Source of all values: a machine-learned model estimating the named method's output, not calculations or measurements. Some random noise has been added.

In the estimated HSE06 description of a single W interstitial and the Pd_i defect in adjacent positions in the SiGe, ordered as zinc blende (the real alloy is random) lattice, the binding energy (separated minus paired, all defects neutral) is 0.95 eV.
As for the interface between NiAl(110) and rhenium diboride-type ReB2(10-10) containing S at a dose of 3.5e14 cm^-2 (remark: this method has passed no lab check, and failed one on pairs that react), the relaxed adhesion energy (work per area to split the interface, minimized over which surface keeps the impurity) with estimated r2SCAN+rVV10 comes out at 1.7 J/m2.
If estimated r2SCAN is used for Be on a host lattice site at the interface between Nb and Si(110) (remark: an idealized interface), the resulting dopant segregation energy is about -2.31 eV.
The estimated r2SCAN result for the impurity-modified work of separation of the Cu(111)-on-Ga2O3(010) (β-gallia structure) interface carrying 8.0 atoms/nm² of S (remark: not checked against measurements) is 0.2 J/m².
Method: estimated r2SCAN+rVV10; property: work of separation (relaxed, with the impurity staying on whichever surface gives the lower energy); structure: an overlayer of Al3Sc(111) on B-ended aluminium diboride-type VB2(0001) with 6.9e14 atoms/cm² of O at the buried interface (remark: this method has passed no lab check, and failed one on pairs that react); value: 2.1 J/m2.
The predicted relaxed interfacial work of separation for Be(0001)/Mo-ended MoB2(0001) (rhombohedral MoB2 structure) with an amount of B equivalent to 0.43 ML between film and substrate (remark: not checked against measurements), using estimated r2SCAN, is 3.8 J/m2.
Method: estimated HSE06; property: neutral complex binding energy; structure: the nearest-neighbour pair of the F interstitial and substitutional Co on the Ge site in Ge; value: about 1.1 eV.
The estimated r2SCAN+rVV10 value of the interfacial work of separation for fluorite-type NiSi2(111) covered first with 2.0 atoms of Si per square nanometre and then with Ag(111) (remark: this method has passed no lab check, and failed one on pairs that react) is about 1.49 J/m².
Checked the estimated HSE06 neutral-pair binding energy for In occupying one Ge site with one Mg atom in place of a host Ge atom as its nearest neighbour in Ge (Fd-3m) and got 0.7 eV.
